Estimates for ideal, clean interfaces

ML-r2SCAN+rVV10 predicts that rhombohedral NaHF2 (01-12) deposited on rhombohedral MgCN2 (01-12) has an interface separation energy of 0.89 J m-2.